Machine-learning estimates, not calculations

Pm-3m CoGa(110) on Pm-3m ScAl3(100) by estimated r²SCAN+rVV10 → work of separation 3.1 J m-2
monoclinic Pt5Se4(001) deposited on hexagonal Hf5Ge3(10-10) by estimated r²SCAN+rVV10 → work of separation 3.3 J m-2
NiAs-type RhTe(10-10) deposited on cubic PtAl(110) by estimated r²SCAN+rVV10 → work of separation 2.1 J m-2
Imm2 Cu2GeTe3(010) on P4/nmm PbClF(001) by estimated r²SCAN+rVV10 (remark: this method failed a lab check: work of separation) → work of separation 0.2 J m-2
B1 NdSb(100) deposited on tetragonal AlGaAs2(001) [zincblende (100)] by estimated r²SCAN+rVV10 (remark: this method failed a lab check: work of separation) → work of separation 0.9 J m-2
cubic LuMg(100) deposited on hcp Er(0001) by estimated r²SCAN+rVV10 → work of separation 2.3 J m-2
cubic ThO2(110) deposited on rhombohedral KYS2(10-14) by estimated r²SCAN+rVV10 → work of separation 1.2 J m-2
delafossite PtCoO2(11-20) deposited on chalcopyrite CuBS2(103) by estimated r²SCAN+rVV10 (remark: this method failed a lab check: work of separation) → work of separation 1.3 J m-2
rhombohedral Ni3Se2(10-11) deposited on full-Heusler Co2FeAl(100) by estimated r²SCAN+rVV10 → work of separation 2.5 J m-2
oP10-CrB4(100) deposited on tetragonal CoPt(100) by estimated r²SCAN+rVV10 → work of separation 4.8 J m-2
tetragonal Cr5B3(101) deposited on antifluorite K2Te(110) by estimated r²SCAN+rVV10 (remark: this method failed a lab check: work of separation) → work of separation 1.2 J m-2
P-6m2 ZrTe(11-20) on F-43m GaP(111)B by estimated r²SCAN+rVV10 (remark: this method failed a lab check: work of separation) → work of separation 1.8 J m-2
hexagonal YB2(10-11) deposited on L12 Ni3Si(111) by estimated r²SCAN+rVV10 → work of separation 3.3 J m-2
Os(0001) on PbWO4(101) by estimated r²SCAN+rVV10 (remark: this method failed a lab check: a work of adhesion's change between two substrates) → work of separation 0.9 J m-2
tetragonal Sr4P2O(101) deposited on cubic InSb(111)A by estimated r²SCAN+rVV10 → work of separation 1.2 J m-2
I4/m Hf5Te4(110) on Fd-3m Si(100) by estimated r²SCAN+rVV10 (remark: this method failed a lab check: work of separation) → work of separation 1.5 J m-2
CaF2-type NiSi2(111) deposited on rhombohedral Th3N4(0001) by estimated r²SCAN+rVV10 (remark: this method failed a lab check: work of separation) → work of separation 2.6 J m-2
face-centered cubic Rh(111) deposited on Cu3Au-type HfIr3(110) by estimated r²SCAN+rVV10 → work of separation 5.2 J m-2
monoclinic NbSe3(001) deposited on trigonal MgI2(0001) by estimated r²SCAN+rVV10 (remark: this method failed a lab check: work of separation) → work of separation 0.2 J m-2
rhombohedral Y2C(0001) deposited on orthorhombic Bi2SiO5(110) by estimated r²SCAN+rVV10 (remark: this method failed a lab check: work of separation) → work of separation 3.4 J m-2
cubic FeNi3(110) deposited on pyroxene-type BiGaO3(100) by estimated r²SCAN+rVV10 (remark: this method failed a lab check: work of separation) → work of separation 1.7 J m-2
P63/mmc Pt2B(10-10) on P6222 NbGe2(0001) by estimated r²SCAN+rVV10 → work of separation 3.1 J m-2
trigonal Ge2Sb2Te5(0001) deposited on hexagonal Na3As(0001) by estimated r²SCAN+rVV10 → work of separation 0.5 J m-2
trigonal ZrTe2(0001) deposited on CrB-type NiB(111) by estimated r²SCAN+rVV10 → work of separation 0.6 J m-2